Estimated by a model fitted to DFT

surrogate r2SCAN+rVV10 run on IrSi(011) on top of AlP(100) (remark: this method failed a lab check: work of separation) finished: work of separation = 2.17 J/m²
surrogate r2SCAN+rVV10 run on NaHoS2(10-14) on top of InGaN2(100) [wurtzite (11-20)] finished: work of separation = 1.51 J/m²
surrogate r2SCAN+rVV10 run on P63/mmc Pt2B(0001) on Pm-3m BaMoO3(100) finished: work of separation = 1.9 J/m²
surrogate r2SCAN+rVV10 run on Re(0001) on YAlO3(010) (orthorhombic perovskite structure) (remark: this method failed a lab check: a work of adhesion's change between two substrates) finished: work of separation = 2.03 J/m²
surrogate r2SCAN+rVV10 run on VTc(110) on top of Ba2Bi2O5(011) (remark: this method failed a lab check: work of separation) finished: work of separation = 1.83 J/m²
surrogate r2SCAN+rVV10 run on Bi4Se3(0001) on top of TiGa3(101) finished: work of separation = 1.15 J/m²
surrogate r2SCAN+rVV10 run on P6/mmm TaB2(0001) on I-42d ZnGeP2(101) (remark: this method failed a lab check: work of separation) finished: work of separation = 3.13 J/m²
surrogate r2SCAN+rVV10 run on Fddd TiSi2(010) on Pmmn RuB2(001) finished: work of separation = 3.78 J/m²
surrogate r2SCAN+rVV10 run on Cmc21 HfGeTe4(010) on F-43m CdTe(110) finished: work of separation = 0.16 J/m²
surrogate r2SCAN+rVV10 run on ScSb(100) on top of PdS(001) (remark: this method failed a lab check: work of separation) finished: work of separation = 1.67 J/m²
surrogate r2SCAN+rVV10 run on ScRh3(100) on top of Ta2N(0001) finished: work of separation = 6.61 J/m²
surrogate r2SCAN+rVV10 run on PbS(110) on top of AgBr(110) finished: work of separation = 0.93 J/m²
surrogate r2SCAN+rVV10 run on Fm-3m MgSe(100) on Pm-3m KZnF3(110) finished: work of separation = 0.78 J/m²
surrogate r2SCAN+rVV10 run on Fe3Al2Si4(001) on top of VNi3(001) finished: work of separation = 4.57 J/m²
surrogate r2SCAN+rVV10 run on V(110)/B-terminated YB2(0001) stack (remark: this method has passed no lab check, and failed one on pairs that react) finished: work of separation = 7.02 J/m²
surrogate r2SCAN+rVV10 run on Mg4Nb2O9(0001) on top of K2O(111) finished: work of separation = 0.76 J/m²
surrogate r2SCAN+rVV10 run on PrMg2(110) on top of Mg3P2(110) (remark: this method failed a lab check: work of separation) finished: work of separation = 1.72 J/m²
surrogate r2SCAN+rVV10 run on Y5Ge3(0001) on top of SrMg2Sb2(0001) (remark: this method failed a lab check: work of separation) finished: work of separation = 2.05 J/m²
surrogate r2SCAN+rVV10 run on HoHg(100) on top of Sb2AsS2(20-1) (remark: this method failed a lab check: work of separation) finished: work of separation = 2.65 J/m²
surrogate r2SCAN+rVV10 run on P63/mmc Ti2GaN(0001) on P42/mnm TaO2(110) finished: work of separation = 3.66 J/m²
surrogate r2SCAN+rVV10 run on Ir(110) on top of wurtzite CuI(10-10) (remark: this method failed a lab check: work of separation) finished: work of separation = 2.26 J/m²
surrogate r2SCAN+rVV10 run on P42/mnm ZnSb2O6(100) on P213 OsSi(100) finished: work of separation = 2.87 J/m²
surrogate r2SCAN+rVV10 run on LaPd3(100) on top of Sb2Se3(100) (remark: this method failed a lab check: work of separation) finished: work of separation = 1.78 J/m²
surrogate r2SCAN+rVV10 run on CuAu(110) on top of Si(100) (remark: this method failed a lab check: work of separation) finished: work of separation = 2.39 J/m²
surrogate r2SCAN+rVV10 run on Pt2Ge(10-11) on top of MgTi2O5(001) (remark: this method failed a lab check: work of separation) finished: work of separation = 1.03 J/m²
surrogate r2SCAN+rVV10 run on Pt(111) on top of BaTiF6(10-10) (remark: this method failed a lab check: work of separation) finished: work of separation = 0.36 J/m²
surrogate r2SCAN+rVV10 run on Pt2B(0001) on top of cubic CdSe(111)A (remark: this method failed a lab check: work of separation) finished: work of separation = 1.34 J/m²
surrogate r2SCAN+rVV10 run on Fm-3m TiC(100) on Pm-3m TbMg(100) finished: work of separation = 2.39 J/m²
surrogate r2SCAN+rVV10 run on Sr(111)/HfSiO4(101) stack (remark: this method failed a lab check: a work of adhesion's change between two substrates) finished: work of separation = 1.41 J/m²
surrogate r2SCAN+rVV10 run on La(001) on Hf-ended SrHfO3(010) (orthorhombic perovskite structure) (remark: this method failed a lab check: a work of adhesion's change between two substrates) finished: work of separation = 1.57 J/m²
surrogate r2SCAN+rVV10 run on Nb(110) on top of NiSb(10-11) finished: work of separation = 3.31 J/m²
surrogate r2SCAN+rVV10 run on NbPd3(001) on top of Pt3Si(10-1) finished: work of separation = 4.01 J/m²